Approximate values: calculated results with some random noise added.

If approximate DFT-HSE06 is used for Cl on O's site next to interstitial H in β-Ga2O3 (C2/m), the resulting transition level (0/2+) above Ev is about 4.61 eV.
With exchange and correlation described by approximate DFT-r2SCAN, the double acceptor level (2-/1-) above Ev for Mg on Ga's site next to a vacancy of Ga in zinc-blende GaP (F-43m) (remark: Mg_Ga–v_Ga(-1) can rearrange into a lower defect; Mg_Ga–v_Ga can rearrange into a lower defect) is about 0.6 eV.
Q: What is the approximate PBE0 transition level (0/4+) above Ev for S at the O position neighboring a missing Hf atom in monoclinic hafnia (P2₁/c) (remark: the host may rearrange around S_O–v_Hf(+4); S_O–v_Hf(0) can rearrange into a lower defect; S_O–v_Hf can rearrange into a lower defect)? A: 2.22 eV.
Within the approximate DFT-r2SCAN approximation, the transition level (0/2+) above Ev for an As antisite on the Ga site neighboring an As antisite on the Ga site in ZB gallium(III) arsenide (remark: the host may rearrange around As_Ga–As_Ga(0)) takes the value about 0.22 eV.
Turning to Be on Al's site next to Mg on Al's site in wurtzite AlN (P63mc), the approximate PBE0 donor level (0/1+) above Ev amounts to 0.94 eV.
The table lists the approximate PBE0 donor level (0/1+) above Ev for O on F's site next to O on F's site in CaF2 (Fm-3m) as 4.6 eV.
The value we adopt for the approximate PBE0 triple donor level (2+/3+) above Ev of Y at the Al position neighboring the N self-interstitial in wurtzite aluminum nitride is about 0.45 eV.
Approximate PBE0 predicts the acceptor level (1-/0) above Ev for Mg at the B position neighboring Mg at the B position in cubic boron nitride to be about 1.23 eV.
Result for C on O's site in monoclinic HfO2 (P21/c), approximate PBE0 level, transition level (1+/3+) above Ev: 2.94 eV.
This section concerns N at the O position neighboring Si at the Ga position in monoclinic IGZO (P2/m, modeled as an ordered alloy), whose donor level (0/1+) above Ev in approximate DFT-HSE06 is 1.46 eV.
The donor level (0/1+) above Ev that approximate DFT-HSE06 assigns to S at the O position neighboring Ta at the Hf position in baddeleyite-type hafnia (remark: a level of S_O–Ta_Hf may be missing) is about 4.71 eV.
For a system consisting of Ca on La's site next to N on O's site in rhombohedral LaAlO3 (R-3c), the approximate PBE0 triple donor level (2+/3+) above Ev is about 1.7 eV.
For a system consisting of Hf on Al's site next to N on O's site in θ-Al2O3 (C2/m), the approximate DFT-r2SCAN double donor level (1+/2+) above Ev is about 0.13 eV.
For a system consisting of C at the Si position neighboring Mg at the Si position in β-silicon nitride, the approximate DFT-r2SCAN double acceptor level (2-/1-) above Ev is about 1.00 eV.
The double acceptor level (2-/1-) above Ev for Al on Si's site next to a vacancy of N in beta-Si3N4 (P63/m), according to approximate DFT-HSE06, is 4.32 eV.
For the transition level (5-/3-) above Ev of Ta at the Hf position neighboring H at an interstitial site in orthorhombic hafnia (Pca2₁) (remark: some electrons of Ta_Hf–H_i(-5) may be the host's own), approximate DFT-HSE06 yields about 5.75 eV.
